1. PtSn4 on Si(001), with segregated Sn: ML-r²SCAN with HSE06 band edges (remark: this method failed a lab check) ΦBn 0.57 eV
2. ordered Zr0.375Hf0.625P (space group R-3m): ML-PBEsol G 83 GPa